Surrogate-model predictions (not first-principles results)

monoclinic CaLa2GeO6 in P2_1/c, no. 14, (112) surface plane by ML-r2SCAN meta-GGA → ionization energy 5.77 eV
triclinic K4Tl4PoSeCl4 in P-1, no. 2 by ML-r2SCAN+rVV10 → bulk elastic modulus 20.3 GPa